# ML estimates for known or invented materials (not calculations)

We ran ML-r2SCAN+U on Mn₂W₂O₁₁ (Pnna) (remark: without LO-TO splitting) and found that its top optical phonon is 1023 cm⁻¹.

When Mn₂Pb₃I₆O₂ (Pmc2₁) is calculated with ML-r2SCAN+rVV10 (remark: without LO-TO splitting), the top optical phonon is 577 cm⁻¹.

We ran ML-r²SCAN on ZnMoN₂ (P6₃mc) (remark: without LO-TO splitting) and found that its top optical phonon is 817 cm⁻¹.

We ran ML-r²SCAN on Ho3Cu2Zn2As4 (P-3m1) (remark: without LO-TO splitting) and found that its top optical phonon is 221 cm⁻¹.

When ScSe₂ (P6₃/mmc) is calculated with ML-r2SCAN+rVV10 (remark: without LO-TO splitting), the top optical phonon is 284 cm⁻¹.

When CsTi₁₅O₆N₁₂ (P-31m) is calculated with ML-r²SCAN (remark: without LO-TO splitting), the top optical phonon is 726 cm⁻¹.

We ran ML-r²SCAN on CaY₂HfSe₆ (P-1) (remark: without LO-TO splitting) and found that its top optical phonon is 233 cm⁻¹.

We ran ML-r²SCAN on Na2CaHfO4 (P2/m) (remark: without LO-TO splitting) and found that its top optical phonon is 609 cm⁻¹.

We ran ML-r2SCAN+U on CaLaFeWO₆ (Pc) (remark: without LO-TO splitting) and found that its top optical phonon is 747 cm⁻¹.

We ran ML-r²SCAN on BaCa₂O₃ (P1) (remark: without LO-TO splitting) and found that its top optical phonon is 488 cm⁻¹.

When Ba₂Ti₃O₈ (Cmmm) is calculated with ML-HSE (remark: without LO-TO splitting), the top optical phonon is 790 cm⁻¹.

We ran ML-r2SCAN+rVV10 on Mg2CdSe3 (P312) (remark: without LO-TO splitting) and found that its top optical phonon is 308 cm⁻¹.

We ran ML-r2SCAN+U on Sr₃GaSbO₇ (I4mm) (remark: without LO-TO splitting) and found that its top optical phonon is 767 cm⁻¹.

When LuAgSeS (P21) is calculated with ML-r²SCAN (remark: without LO-TO splitting), the top optical phonon is 288 cm⁻¹.

When Na₃CuO₂ (P4₂/mnm) is calculated with ML-PBEsol+U (remark: without LO-TO splitting), the top optical phonon is 660 cm⁻¹.

When RbInH₄ (I4₁/a) is calculated with ML-r²SCAN (remark: without LO-TO splitting), the top optical phonon is 1714 cm⁻¹.

When Al₂Si₂O₇ (P-1) is calculated with ML-r²SCAN (remark: without LO-TO splitting), the top optical phonon is 1112 cm⁻¹.

When K₃Li₂ThTl₂WS₈ (C2/m) is calculated with ML-r2SCAN+rVV10 (remark: without LO-TO splitting), the top optical phonon is 450 cm⁻¹.

When Ti₂MgCoO₆ (P2₁/c) is calculated with ML-r2SCAN+U (remark: without LO-TO splitting), the top optical phonon is 730 cm⁻¹.

We ran ML-r2SCAN+rVV10 on In₆AsP₅ (P31m) (remark: without LO-TO splitting) and found that its top optical phonon is 331 cm⁻¹.

When GaInTeO6 (P-31c) is calculated with ML-r²SCAN (remark: without LO-TO splitting), the top optical phonon is 749 cm⁻¹.

We ran ML-r²SCAN on CaCrO4 (P21/c) (remark: without LO-TO splitting) and found that its top optical phonon is 994 cm⁻¹.

We ran ML-r2SCAN+rVV10 on RbAuAg (Cmcm) (remark: without LO-TO splitting) and found that its top optical phonon is 162 cm⁻¹.

When ZnInAlO4 (P2/m) is calculated with ML-r2SCANh (remark: without LO-TO splitting), the top optical phonon is 746 cm⁻¹.